Rough figures, taken from calculations and perturbed at random.

For reference, the approximate HSE06 binding energy for EF at the VBM (> 0 is attractive) for a Mg_Zn-F_O pair in indium gallium zinc oxide (P2/m, an ordered alloy) is 0.07 eV.
Within the approximate HSE06 approximation, the metastable Ec − ε(2+/+) for a H_i-V_As pair in zinc blende gallium monoarsenide (remark: v_As–H_i can rearrange into a lower defect) takes the value 0.24 eV.
Entry for Fe_i diffusion in bulk 2H-tungsten(IV) selenide (q = 0, unpaired electrons: 2): approximate r2SCAN migration barrier within the (0 0 1) plane = 0.6 eV.
Within the approximate HSE06 (Ansatz, unrelaxed, k points: 2, spin orbit: False) approximation, the change in electron Schottky barrier height for Sb for Si in plane 2 (site 4, with 3 Ti and 2 Si as neighbours) at a contact of amorphous Ti0.50Si0.50 on Si, sample 11 takes the value about -0.2 eV.
When Al for Ge in the film (site 6, with 3 Ti, 1 Ge and 2 Si as neighbours) at a contact of amorphous Ti0.33(Si,Ge)0.67 on Si0.5Ge0.5, sample 3 is treated with approximate r2SCAN (Ansatz, unrelaxed, k points: 4), the change in electron Schottky barrier height is about 0.1 eV.
Next is Te substituting for Ge or Si at the interface of Ge grown on Si0.25Ge0.75(001) (1.59×10¹⁴ per cm²) (remark: the alloy is an ordered stand-in), where approximate HSE06 puts the energy on the Ge site in the first atomic layer of Si0.25Ge0.75 relative to the main interface site at about -0.07 eV.
With the approximate r2SCAN functional, the ΔE_seg (deepest site) for lithium in rhodium at 900 K works out to about -0.02 eV.
Q: What is the approximate r2SCAN migration barrier along [0 0 1] for Br_i diffusion in zircon-type hafnium(IV) silicate (q = +1)? A: about 0.50 eV.
The approximate r2SCAN value of the shift in the band lineup of Ge with respect to Si for O in an interfacial interstitial site of the Ge-on-Si(001) heterostructure (0.84×10¹⁴ per cm²) (remark: a nearly equal site gives another shift) is about 0.0 eV.
Result for zinc-vacancy-assisted migration of zinc-site cadmium in zinc blende ZnTe (q = -2), approximate r2SCAN level, highest transition state energy for dopant hopping: 1.22 eV.
For Co3Pt on amorphous ZrO2 (remark: a learned potential made the glass), the approximate r2SCAN work of adhesion Wad for rigid separation is 2.30 J/m².
Turning to silicon-vacancy-assisted migration of silicon-site tin in 3C-carborundum (q = +1, unpaired electrons: 1), the approximate HSE06 migration barrier for 3D percolation amounts to 7.8 eV.
The approximate PBE0 data give the metastable ε(2+/+) − Ev for Hf on Al's site next to N on O's site in rhombohedral LaAlO3 (R-3c) as 2.13 eV.
Note on a H_i-Mg_C pair in carbon (Fd-3m): binding energy for neutral defects (> 0 is attractive) with approximate HSE06 is about 3.34 eV.
